δ-NbN(100)/cubic BAs(111)B stack, fit 2 by ML-r²SCAN+rVV10 with HSE06 band edges (remark: this method failed a lab check) -> Ec − EF at the interface 1.58 eV
WPd–a-SiO₂ interface by ML-DFT (r2SCAN) (remark: a learned potential made the glass) -> W_sep (unrelaxed) 0.56 J/m2
C₆I₂F₄(101) surface (space group P2₁/c, No. 14) by ML-r²SCAN+rVV10 -> ionisation energy 6.54 eV
InNbO₂F (space group P4mm, No. 99) by ML-DFT (r2SCAN) -> formation energy per atom -2.31 eV/atom
In₀.₂₅Ga₀.₇₅As₀.₃₁₂₅Sb₀.₆₈₇₅/In₀.₂₅Al₀.₇₅As₀.₇₅Sb₀.₂₅ heterojunction on AlP₀.₃₁₂₅Sb₀.₆₈₇₅(001) by ML-HSE06 + SOC (remark: this method failed a lab check) -> valence band discontinuity ΔEv (positive if higher in In₀.₂₅Ga₀.₇₅As₀.₃₁₂₅Sb₀.₆₈₇₅) 0.71 eV
CaYCd₁₀Pd₂Au₂(100) surface (space group P4mm, No. 99) by ML-DFT (r2SCAN) -> specific surface energy 0.83 J/m2
CaHfGeO₅ (space group C2/c, No. 15) by ML-DFT (r2SCAN) (remark: without LO-TO splitting) -> highest Γ-point phonon frequency 868 cm⁻¹
CsRbGa₂S₄ (space group R3, No. 146), temp. 300 K by ML-DFT (r2SCAN) -> lattice thermal conductivity κ_pure of isotopically pure material 0.56 W/m-K
C₈H₉BF₅OS (space group P1̄, No. 2) by ML-r²SCAN+rVV10 -> CBM effective mass 4.6 m_0
non-crystalline Zr₀.₄₉Al₀.₃₆Sr₀.₁₅O₁.₆₇ by ML-r²SCAN+rVV10 (remark: a learned potential made the glass) -> formation energy per atom -3.48 eV/atom
TlAgIrF₆ (space group C2, No. 5) by ML-DFT (r2SCAN) -> formation energy per atom -1.66 eV/atom
P63mc PbI2(0001) [4H polytype] on P42/nmc ZrO2(001) by ML-r²SCAN+rVV10 with HSE06 band edges -> valence band discontinuity ΔEv (positive if higher in PbI₂) 2.21 eV
cubic KZnF₃(100) on a tetragonal SrHCl(001) substrate by ML-r²SCAN+rVV10 (remark: this method failed a lab check) -> separation work 0.51 J/m2
TmGaS₃ (space group Ama2, No. 40) by ML-r²SCAN+rVV10 -> hole effective mass 1.02 m_0
amorphous Ga11S89 by ML-DFT (r2SCAN) (remark: a learned potential made the glass) -> low-frequency dielectric constant 5.97
Ba₃Pt₂In₉ (space group Immm, No. 71) by ML-DFT (r2SCAN) -> modulus of rigidity (G) 25.8 GPa
film of tetragonal Bi₂O₂Se(112) on orthorhombic perovskite NaMgF₃(101) by ML-r²SCAN+rVV10 with HSE06 band edges -> valence band discontinuity ΔEv (positive if higher in Bi₂O₂Se) 4.48 eV
TaN(101̄0) surface (space group P6̄, No. 174) by ML-DFT (r2SCAN) -> electron work function 4.12 eV
BiHSeS (space group R3m, No. 160) by ML-hybrid DFT (HSE06) -> predicted band-gap energy 1.62 eV
Rb₂Sn₂SbP (space group P3m1, No. 156) by ML-hybrid DFT (HSE06) -> ε∞ 8.8
Na₃SiTe₃ (space group P2₁/c, No. 14) by ML-r²SCANh -> εs 11.0
CaSnF6 (space group R-3), S on F's site by ML-r²SCAN with HSE06 band edges (remark: further charges may be stable) -> (0/1-) CTL above the VBM 5.81 eV
Ta₄InS₈(110) surface (space group Pbam, No. 55) by ML-RPBE -> RPBE ΔE_ads(*H) -0.19 eV
Mn₃Ge₂S₃O₁₆ (space group Cmcm, No. 63) by ML-r²SCAN+U -> predicted band-gap energy 2.90 eV
BeAl₂SiN₄ (space group Pmn2₁, No. 31) by ML-DFT (r2SCAN) -> predicted band-gap energy 5.48 eV
NaTaWS₄ (space group Pmmn, No. 59) by ML-r²SCAN and HSE06 -> εs 10.8
SnS₂(111) surface (space group Fd3̄m, No. 227) by ML-DFT (r2SCAN) -> ionisation energy 5.96 eV
Lu₂TiS₅ (space group C2/m, No. 12) by ML-DFT (r2SCAN) -> hole effective mass 0.69 m_0
NH4LiSeO4 (space group Pna21) by ML-DFT (r2SCAN) -> formation energy per atom -0.98 eV/atom
Ca₂PtSi (space group P2₁/m, No. 11) by ML-DFT (r2SCAN) -> bulk modulus K 57 GPa
film of cubic CdS(110) on wurtz-stannite Cu₂CdSiSe₄(110) by ML-r²SCAN+rVV10 with HSE06 band edges -> valence band discontinuity ΔEv (positive if higher in CdS) -1.00 eV
SnCr7(PO4)12 (space group P1) by ML-r²SCAN+U -> formation energy per atom -2.19 eV/atom